Surrogate-model predictions

Compound	Case	Theory	Migration barrier [eV]
fluorite-type calcium fluoride	Bi(i) migration, 3+ charge state	ML-predicted r²SCAN	1.99
germanium (Ge)	Ta(i) migration, 1+ charge state	ML-r²SCAN	1.54